Calculated results with some random noise added

| compound | symmetry | case | functional | remark | result |
|---|---|---|---|---|---|
| monoclinic HfO2 | P21/c | Sn at a Hf site next to a V_Hf vacancy | approximate HSE06 | Sn_Hf–v_Hf(-4) may not be converged; some electrons of Sn_Hf–v_Hf(-6) may be the host's own; Sn_Hf–v_Hf(-6) may not be converged; Sn_Hf–v_Hf can rearrange into a lower defect; the host may rearrange around Sn_Hf–v_Hf(-6) | energy of the -4/-6 transition above the valence band top 5.22 eV |
| Al2O3 | - | In_int, q = +3, θ-phase | approximate HSE06 | The r2SCAN search in the smaller supercell gave a path whose top lies 0.5 eV above this path's highest saddle in that same cell; In r2SCAN a form with the displaced host atom further from the guest, or the host further rearranged, lies up to 0.5 eV below the lowest compact form; The r2SCAN search in 100 sites also met a path whose top is at only about 0.8 eV | migration barrier (along [0 1 0]) 1.23 eV |
| silicon | - | nearest-neighbor pair of Sb on the Si site and a Ga_Si substitution | approximate HSE06 | - | reaction energy gain for Ga_Si(-1) + Sb_Si(+1) → Ga_Si–Sb_Si(0) 0.64 eV |
| α-quartz SiO2 | - | As substituting for Si paired with Hf in place of one Si atom | approximate HSE06 | As_Si–Hf_Si(-1) has rearranged away from the named sites; the host may rearrange around As_Si–Hf_Si(-1) | binding energy of the -1 complex 1.36 eV |
| 4H-SiC | - | As on Si's site next to interstitial F | approximate HSE06 | - | +2/0 thermodynamic level below the CBM 2.26 eV |